Compound; Symmetry; Theory; Plasma energy [eV]
Mn2Ti3; No. 123; ML-DFT (r2SCAN); 3.77
Ir3BiNi4O8; No. 1; ML-r2SCAN+U; 1.72
Ga3CuCa2; No. 8; ML-DFT (r2SCAN); 4.08
Cr2ZnMg8; No. 12; ML-DFT (r2SCAN); 3.71
Sr2Pd6BP; R-3m; ML-DFT (r2SCAN); 2.61
PdBaP2; No. 10; ML-DFT (r2SCAN); 2.48
Al3PtMg; No. 11; ML-DFT (r2SCAN); 5.38
CuRhCa2; No. 38; ML-DFT (r2SCAN); 2.70
AgPd8Sb2; No. 71; ML-DFT (r2SCAN); 4.46
Pu2Po2Mg; No. 127; ML-DFT (r2SCAN); 0.88
Pt2IrFe3Mg8; No. 99; ML-DFT (r2SCAN); 3.62
Hf4Ru5Pb; P4/mmm; ML-DFT (r2SCAN); 3.34